# Surrogate-model predictions (not simulated directly)

Compound; Symmetry; Theory; Result
tetragonal WNi2Pt; I-4m2; ML-r2SCAN; sunlight absorbed by an opaque piece 40.8 %
rhombohedral Sc4Co2Au; R-3m; ML-r2SCAN; Debye temperature 315 K
LaGa(AsO4)2; C2221; ML-r2SCAN; hole mass (along c) 4.3 m_e
triclinic Rb2Ni3Zr5O14; P-1; ML-r2SCAN+U; predicted band gap with spin-orbit coupling 3.46 eV